Surrogate-model predictions for materials that may not exist (not simulated directly):

| Compound | Symmetry | System | Theory | Remark | Result |
|---|---|---|---|---|---|
| Cmcm SrSn(111) on P63/mmc Ti2AlN(0001) | - | - | ML-r2SCAN+rVV10 | this method failed a lab check | ideal work of separation 2.5 J/m^2 |
| Dy2Se4Zn | Pnma | Zn antisite on the Se site (ZnSe) | ML-r2SCAN with HSE06 band edges | further charges may be stable; 4f levels left out | (0/-) acceptor level above the valence band 2.6 eV |
| MgRb2Se2 | Ibam | - | ML-r2SCAN+rVV10 | - | κ_L (avg., isotopically pure, 300 K, r2SCAN-BTE) 1.0 W m⁻¹ K⁻¹ |
| Ag2As3GePd4 | P2 | - | ML-r²SCAN | - | predicted band-gap energy 0.0 eV |
| Fe3Ni7(31-2) slab | C2/m | - | ML-r2SCAN+rVV10 | - | E_surf 2.6 J/m^2 |
| Al2SiTe | P-3m1 | vacancy on the Al sublattice (VAl), in the growth that favours it most | ML-r2SCAN with HSE06 band edges | further charges may be stable | formation energy with the Fermi level at midgap 2.0 eV |
| SrCo3Ti4O12 | Im-3 | - | ML-r2SCAN+U | - | predicted band-gap energy 2.1 eV |
| amorphous Ge8Se46Te46 | - | - | ML-r2SCAN with HSE06's shift | a learned potential made the glass; this method failed a lab check | predicted Tauc band gap 0.8 eV |